Rough figures, taken from calculations and perturbed at random

compound	system	functional	remark	result
wurtzite ZnO	Cu–Li defect pair (Cu$_{\mathrm{Zn}}$–Li$_{\mathrm{Zn}}$)	approximate HSE06	Li_Zn probably holds its hole too weakly here	association energy ((Cu$_{\mathrm{Zn}}$-Li$_{\mathrm{Zn}}$)′ from Cu$_{\mathrm{Zn}}^{×}$ + Li$_{\mathrm{Zn}}$′, energy cost of separating the pair) 0.13 eV
wurtzite AlN	Y–vacancy defect pair (Y$_{\mathrm{Al}}$–V$_{\mathrm{Al}}$)	approximate HSE06	Y_Al–v_Al(+1) can rearrange into a lower defect; Y_Al–v_Al can rearrange into a lower defect; the host may rearrange around Y_Al–v_Al(+1); v_Al can rearrange into a lower defect	association energy (p-type limit, E$_{F}$ = E$_{v}$, energy cost of separating the pair) 0.13 eV